Output of a DFT surrogate for known or invented materials (not calculations)

Calculations on Ca2NbN3 in P-1 (calculated at 300 K) with ML-DFT-r2SCAN yield a phonon thermal diffusivity of 1.84 mm²/s.
With ML-r2SCAN+rVV10, we obtain for Ba2GeSe4 in Ama2 (calculated at 300 K) a phonon thermal diffusivity of 0.42 mm²/s.
Calculations on ordered MnTe0.2S0.8 in I-4m2 (calculated at 300 K) with ML-DFT-r2SCAN yield a phonon thermal diffusivity of 3.18 mm²/s.
With ML-DFT-r2SCAN, we obtain for Li2Zr4O9 in C2/m (at 300 K) a phonon thermal diffusivity of 1.99 mm²/s.
With ML-DFT-r2SCAN, we obtain for K2BrAlF6 in C222_1 (calculated at 300 K) a phonon thermal diffusivity of 0.40 mm²/s.
With ML-DFT-r2SCAN, we obtain for Dy2Cu2O5 in Pbam (calculated at 300 K) a phonon thermal diffusivity of 1.18 mm²/s.
With ML-r2SCAN+rVV10, we obtain for MgSi5Pd3Se14 in P-31m (calculated at 300 K) a phonon thermal diffusivity of 2.16 mm²/s.
With ML-DFT-r2SCAN, we obtain for NaNiPS4 in I4/mcm (calculated at 300 K) a phonon thermal diffusivity of 0.93 mm²/s.
Calculations on MgAlIO6 in P-31c (calculated at 300 K) with ML-r2SCAN+U yield a phonon thermal diffusivity of 4.3 mm²/s.
Calculations on MgP2O6 in P-31m (calculated at 300 K) with ML-DFT-r2SCAN yield a phonon thermal diffusivity of 9.0 mm²/s.
With ML-r2SCAN+U, we obtain for Sc3CoO6 in Imma (calculated at 300 K) a phonon thermal diffusivity of 7.4 mm²/s.
Calculations on RbTbCdTe3 in Cmcm (at 300 K) with ML-r2SCAN+rVV10 yield a phonon thermal diffusivity of 0.89 mm²/s.
With ML-r2SCAN+rVV10, we obtain for Ba2HfTiS7 in P21/m (at 300 K) a phonon thermal diffusivity of 0.79 mm²/s.
Calculations on Sr6Mg3Sb5As9 in P2_1 (calculated at 300 K) with ML-r2SCAN+rVV10 yield a phonon thermal diffusivity of 0.95 mm²/s.
Calculations on BaCo(SeO4)2 in Pmm2 (calculated at 300 K) with ML-r2SCAN+U yield a phonon thermal diffusivity of 0.63 mm²/s.
Calculations on Hg2AgF6 in I4/mmm (calculated at 300 K) with ML-DFT-r2SCAN yield a phonon thermal diffusivity of 0.61 mm²/s.
Calculations on La9Pr3ScGa3O24 in R-3c (at 300 K) with ML-r2SCAN+U yield a phonon thermal diffusivity of 0.86 mm²/s.
Calculations on LiGa(SO3)2 in I-42d (calculated at 300 K) with ML-DFT-r2SCAN yield a phonon thermal diffusivity of 1.23 mm²/s.
With ML-DFT-r2SCAN, we obtain for SnTlF6 in P-1 (calculated at 300 K) a phonon thermal diffusivity of 0.57 mm²/s.
With ML-r2SCAN+rVV10, we obtain for Mg2InSbTe2 in P3m1 (calculated at 300 K) a phonon thermal diffusivity of 6.2 mm²/s.
With ML-r2SCAN+U, we obtain for Sr2V3O9 in P21 (at 300 K) a phonon thermal diffusivity of 0.52 mm²/s.
With ML-DFT-r2SCAN, we obtain for PrGd3S6 in P21/m (at 300 K) a phonon thermal diffusivity of 1.97 mm²/s.
With ML-r2SCAN+rVV10, we obtain for RbErHgTe3 in Cmcm (calculated at 300 K) a phonon thermal diffusivity of 0.66 mm²/s.
With ML-r2SCAN+rVV10, we obtain for Rb2LiSc3S6 in R-3m (at 300 K) a phonon thermal diffusivity of 1.73 mm²/s.